ML-r²SCAN predicts that amorphous Co68B21P11 (remark: a learned potential made the glass; the modulus is about 15% above a fully relaxed glass's) has a modulus of elasticity in tension of 187 GPa.
ML-r2SCAN+rVV10 gives amorphous Se-Ge-S-Ba (16 at.% Ge, 5 at.% S and 5 at.% Ba, balance Se) (remark: a learned potential made the glass) a modulus of elasticity in tension of 13.9 GPa.
ML-r2SCAN+rVV10 gives amorphous tantalum gallium oxide (Ta0.8Ga0.2O2.3) (remark: a learned potential made the glass) a modulus of elasticity in tension of 89 GPa.
ML-r2SCAN+rVV10 predicts that amorphous Ti45Ba30P14Ga11 oxide (remark: a learned potential made the glass) has a modulus of elasticity in tension of 64 GPa.